Surrogate-model predictions

Formula & Space group & System & Functional & Migration barrier [eV] \\
\hline
bixbyite yttrium oxide & - & interstitial bismuth ($\mathrm{Bi_{i}}$) diffusion, q=+3 & estimated DFT-HSE06 & 1.73 \\
3C-silicon carbide & - & cobalt–vacancy pair moving on the silicon sublattice, q=0 & estimated DFT-r2SCAN & 4.4 \\
rhombohedral yttrium oxyfluoride & - & interstitial titanium ($\mathrm{Ti_{i}}$) diffusion, q=+4 & ML-predicted DFT-HSE06 & 2.21 \\
Al2O3 & C2/m & Ag migration by the interstitial mechanism, θ-phase, charge +2 & surrogate DFT-HSE06 & 0.52 \\
In2O3 & Ia-3 & P migration by the interstitial mechanism, bixbyite, charge +3 & estimated DFT-HSE06 & 1.66 \\
zincblende aluminum arsenide & - & calcium–vacancy pair moving on the aluminum sublattice, q=-4 & ML-estimated DFT-HSE06 & 2.12 \\
SnO2 & P42/mnm & Ta migration by the interstitial mechanism, rutile, charge +2 & estimated DFT-r2SCAN & 1.49 \\
wurtzite beryllium oxide & - & interstitial tungsten ($\mathrm{W_{i}}$) diffusion, q=+1 & ML-predicted DFT-HSE06 & 2.2 \\
zincblende gallium phosphide & - & oxygen–vacancy pair moving on the phosphorus sublattice, q=-2 & ML-DFT-r2SCAN & 2.7 \\
zincblende gallium antimonide & - & interstitial tungsten ($\mathrm{W_{i}}$) diffusion, q=+2 & estimated DFT-HSE06 & 1.27 \\
zincblende zinc telluride & - & interstitial hydrogen ($\mathrm{H_{i}}$) diffusion, q=+1 & ML-DFT-r2SCAN & 0.51 \\
cuprite cuprous oxide & - & interstitial zinc ($\mathrm{Zn_{i}}$) diffusion, q=+2 & surrogate DFT-r2SCAN & 0.37 \\